{"compound": "YFeMn2", "space_group": "P4/mmm", "method": "ML-r2SCAN", "interband imaginary permittivity ε″ at 0.75 eV": 39.2}
{"compound": "Hf4Pb3SrO12", "space_group": "P-62m", "method": "ML-r2SCAN", "average speed of sound [km s⁻¹]": 3.01}
{"compound": "In0.5625Ga0.4375As/In0.875Ga0.125As0.5P0.5 on GaSb(001)", "method": "ML-HSE06+SOC", "predicted band gap of the second layer [eV]": 0.538}
{"compound": "BaB3N3F2", "space_group": "P-3", "method": "ML-r2SCAN and HSE06", "total IR intensity [km/mol]": 8071}
{"compound": "CaZnBe2As2O6F2", "space_group": "P-3", "method": "ML-r2SCAN", "me* along c [m0]": 2.36}
{"compound": "In2Zn4Sr3", "space_group": "C2/m", "method": "ML-r2SCAN", "R(650 nm) [%]": 68.0}
{"compound": "Mg2PdCu", "space_group": "Cmcm", "method": "ML-r2SCAN", "worst-axis ρ0λ [×10⁻¹⁶ Ω m²]": 12.7}
{"compound": "Mo3NbLi12Se16", "space_group": "P1", "method": "ML-r2SCAN+U", "separation of the two highest valence bands in the VBM spin channel [eV]": 0.218}
{"compound": "C3F10CaCl2N2O4", "space_group": "P-1", "method": "ML-r2SCAN+SOC", "coefficient α of the linear-in-k spin splitting in the conduction band [eV Å]": 0.0000}
{"compound": "MnAgBO4", "space_group": "P2_1/c", "system": "at 300 kelvin", "method": "ML-r2SCAN+U", "percent of lattice heat conduction due to interband phonon tunneling": 11.3}
{"compound": "CaBr2·4H2O", "space_group": "P-1", "method": "ML-r2SCAN+SOC", "coefficient α of the linear-in-k spin splitting in the conduction band [eV Å]": 0.0000}
{"compound": "HgSrRb2AsF13", "space_group": "P-1", "method": "ML-r2SCAN shifted to the HSE06 gap", "n∞": 1.509}